Compound, Space group, System, Functional, Remark, E(0/-1) - E_VBM [eV]
Cl2 Se1 Sn1, I-42d, boron substituting for tin (B(Sn)), ML-hybrid DFT (HSE06), further charges may be stable, 1.26
CrGaSnO4, P21/m, Ga on Sn's site, ML-hybrid DFT (HSE06), further charges may be stable, 1.33
SrAc2O4, P21/c, Ac on Sr's site, ML-hybrid DFT (HSE06), further charges may be stable, 4.70
Ga2 O3, C2/m, nickel substituting for gallium (Ni(Ga)), ML-r²SCAN with HSE06 band edges, further charges may be stable, 2.16
Ca2V2O7(O2), C2/c, V on O's site, ML-hybrid DFT (HSE06), further charges may be stable, 3.40
Ba4 Ge3 O10, C2, barium-on-germanium antisite (Ba(Ge)), ML-r²SCAN with HSE06 band edges, further charges may be stable, 2.11
As4 Mg1, P41212, silicon substituting for arsenic (Si(As)), ML-r²SCAN with HSE06 band edges, further charges may be stable, 0.22
Bi2 Cl1 Er1 O4, P4/mmm, nitrogen substituting for oxygen (N(O)), ML-hybrid DFT (HSE06), further charges may be stable; 4f levels left out, 1.34